# Estimates from a network trained on simulations

ML-r²SCAN+rVV10 run on Be2ZnWN4 in P1 finished: formation energy per atom = -0.8 eV atom⁻¹
ML-r²SCAN run on H9KNaRe in Pnma finished: formation energy per atom = -0.3 eV atom⁻¹
ML-r²SCAN run on Al6O12Te in R-3 finished: formation energy per atom = -2.8 eV atom⁻¹
ML-r²SCAN run on Hf2Mo4Nb9Si12 in P1 finished: formation energy per atom = -0.6 eV atom⁻¹
ML-r²SCAN run on Ag5Pd2F12 in C2/m finished: formation energy per atom = -1.3 eV atom⁻¹
ML-r²SCAN run on Ba9Ca2LaIr6O18F9 in Pm finished: formation energy per atom = -2.7 eV atom⁻¹
ML-r²SCAN+U run on C6Cs3MnO18V2 in C2/m finished: formation energy per atom = -1.9 eV atom⁻¹
ML-r²SCAN run on OSn3 in Cmmm finished: formation energy per atom = -0.5 eV atom⁻¹
ML-r²SCAN run on C3La15N16Ti8Y3 in C2/m finished: formation energy per atom = -1.3 eV atom⁻¹
ML-r²SCAN0 run on F12IrK2SnTl2 in P-31c finished: formation energy per atom = -2.4 eV atom⁻¹
ML-r²SCAN run on AlC2Pa2 in Pnma finished: formation energy per atom = -0.4 eV atom⁻¹
ML-r²SCAN run on PdP2O7 in P21/c finished: formation energy per atom = -1.7 eV atom⁻¹
ML-r²SCAN run on GeIrRh2 in P63/mmc finished: formation energy per atom = -0.2 eV atom⁻¹
ML-r²SCAN run on HfO17Si3Sr9 in Aem2 finished: formation energy per atom = -3.3 eV atom⁻¹
ML-r²SCAN+rVV10 run on AgCuMoNiS6 in Pca21 finished: formation energy per atom = -0.4 eV atom⁻¹
ML-r²SCANh run on ordered MgGa0.125Al1.875GeN4 in I-4 finished: formation energy per atom = -1.1 eV atom⁻¹
ML-r²SCAN run on AgBV3Y in P21/m finished: formation energy per atom = -0.1 eV atom⁻¹
ML-r²SCAN+U run on CrF7Ge3 in P4/mbm finished: formation energy per atom = -2.2 eV atom⁻¹
ML-r²SCAN run on BiCa2O6Sn in R3 finished: formation energy per atom = -2.2 eV atom⁻¹
ML-r²SCAN run on Y36NbW5O72 in P-1 finished: formation energy per atom = -3.6 eV atom⁻¹
ML-r²SCAN run on Mn4RuSi in Cmmm finished: formation energy per atom = -0.2 eV atom⁻¹
ML-r²SCAN run on AlPt3Y3 in Cmcm finished: formation energy per atom = -1.2 eV atom⁻¹
ML-r²SCAN+rVV10 run on CuP2PdV in P-4m2 finished: formation energy per atom = -0.4 eV atom⁻¹
ML-r²SCAN run on YZrSiO4(PO4) in I-4m2 finished: formation energy per atom = -3.3 eV atom⁻¹
ML-r²SCAN run on GdIrNa2O6 in C2/m finished: formation energy per atom = -1.8 eV atom⁻¹
ML-r²SCAN run on BaNiPtGa5 in Imm2 finished: formation energy per atom = -0.6 eV atom⁻¹
ML-r²SCAN run on As2Ge2Mn in P42mc finished: formation energy per atom = 0.0 eV atom⁻¹
ML-r²SCAN run on Al3C2P in P-6m2 finished: formation energy per atom = -0.1 eV atom⁻¹
ML-HSE06 run on YTi5Fe2Sn2O19 in P2 finished: formation energy per atom = -2.6 eV atom⁻¹
ML-r²SCAN+rVV10 run on AuCoHfPSb in R-3m finished: formation energy per atom = -0.5 eV atom⁻¹
ML-r²SCAN+rVV10 run on BiNbO5 in P21/m finished: formation energy per atom = -1.9 eV atom⁻¹
ML-r²SCAN run on In15IrO64P15Sb in P1 finished: formation energy per atom = -2.1 eV atom⁻¹